Q: What does ML-r2SCAN give for triclinic Si₂Ir₄Pd₄PbS₁₆ (No. 2)?
A: The electron effective mass is 1.24 m0.

Task: estimate the ML-r2SCAN result for La2Cu3Zn2 (C2/m).
Answer: predicted VBM–CBM gap 0.00 eV